ML estimates for known or invented materials (not first-principles results):

- Bi (space group R3̄m, no. 166), isolated Pd solute atom: ML-r2SCAN+rVV10 E_sol relative to the pure solute element 0.66 eV
- beta-W, isolated Ti solute atom: ML-r2SCAN E_sol relative to the pure solute element -0.39 eV
- Cr (space group Im3̄m, no. 229), isolated Zr solute atom: ML-r2SCAN E_sol relative to the pure solute element 1.79 eV
- Hf (space group P6₃/mmc, no. 194), isolated Sb solute atom: ML-r2SCAN E_sol relative to the pure solute element -0.86 eV
- fcc Ag, isolated Se solute atom: ML-r2SCAN E_sol relative to the pure solute element 0.14 eV
- Ca (space group P63/mmc), dilute Bi solute: ML-r2SCAN E_sol relative to the pure solute element -2.01 eV
- Ir (space group Fm3̄m, no. 225), isolated Ba solute atom: ML-r2SCAN E_sol relative to the pure solute element 5.51 eV
- Ru (space group P63/mmc), dilute Sn solute: ML-r2SCAN E_sol relative to the pure solute element 0.83 eV
- fcc Pd, isolated Fe solute atom: ML-r2SCAN E_sol relative to the pure solute element -0.81 eV
- Au (space group Fm3̄m, no. 225), isolated Sn solute atom: ML-r2SCAN E_sol relative to the pure solute element 0.10 eV
- Se (space group P6₃/mmc, no. 194), isolated Sn solute atom: ML-r2SCAN E_sol relative to the pure solute element -0.54 eV